Co2 Fe1 O6 Pa1 [R3], (01-12) surface | ML-RPBE | adsorption energy of H by RPBE: -0.31 eV
Al0.125Ga0.875As0.75P0.25/In0.5Al0.0625Ga0.4375As0.3125P0.6875 on Al0.9375Ga0.0625As0.3125P0.6875(001) | ML-HSE06 + SOC (remark: this method failed a lab check) | hole barrier from the first layer into the second: 0.06 eV